Estimated by a model fitted to DFT

1. Pm-3m VTc(110) on Pm-3m CoGa(110): ML-predicted r2SCAN+rVV10 work of separation 4.33 J/m²
2. Nb(110)/Mo₃Ga(110) interface: ML-predicted r2SCAN+rVV10 work of separation 4.81 J/m²
3. Na(110)/ZrW₂(110) interface: ML-predicted r2SCAN+rVV10 work of separation 1.44 J/m²
4. Ni(110)/Ni₃Se₂(101̄1) interface: ML-predicted r2SCAN+rVV10 work of separation 2.47 J/m²